Within ML-r2SCAN meta-GGA, tetragonal AlFe3Si2 (P4/mmm) is found to have a plasma frequency of 4.6 eV.
a Ba0.5Sr0.5Zr0.5Sn0.5O3/Ba0.5Pb0.5Zr0.5Hf0.5O3 heterostructure on a (001) Ba0.5Pb0.5Zr0.5Hf0.5O3 substrate was studied in an ML model of a dielectric-dependent hybrid + SOC (remark: this method failed a lab check), where its VBO (Ba0.5Sr0.5Zr0.5Sn0.5O3 relative to Ba0.5Pb0.5Zr0.5Hf0.5O3) equals -0.9 eV.
Within ML-r2SCAN with HSE06 band edges, a gadolinium atom occupying a calcium lattice site (Gd_Ca) in orthorhombic B2Ca3N4 (Pnnm) (remark: further charges may be stable; 4f levels left out) is found to have a (+/0) defect level above the top of the valence band of 3.3 eV.
Within ML-r2SCAN meta-GGA, a Hf3Cu/amorphous ZrO2 stack (remark: a learned potential made the glass; this method failed a lab check) is found to have a Φm,eff of 3.7 eV.
tetragonal Au5In8Y3Zn6 (P42/mnm) was studied in ML-r2SCAN meta-GGA, where its bulk modulus B equals 85 GPa.
Within ML-HSE06 + SOC, an In0.625Al0.25Ga0.125As/Mg0.8125Cd0.1875Se heterostructure on a (001) In0.5Al0.5As substrate (remark: this method failed a lab check) is found to have a VBO (In0.625Al0.25Ga0.125As relative to Cd0.1875Mg0.8125Se) of 1.5 eV.
Within ML-r2SCAN meta-GGA, LaPdAs3 (P4/nmm) is found to have a bulk modulus B of 91 GPa.
A platinum atom occupying a barium lattice site (Pt_Ba) in orthorhombic Ba3PSb (Cmmm) was studied in ML-DD-RSH-CAM (remark: further charges may be stable), where its (0/-) defect level above the top of the valence band equals 0.5 eV.